1. ZnTiO3 (Pmmn): ML-r2SCAN+U+rVV10 modulus of elasticity in shear 52 GPa
2. titanium nitride (110) contact to 1L-Sb2Te3: ML-r2SCAN+rVV10 with HSE06 band edges (remark: this method failed a lab check) n-SBH -0.36 eV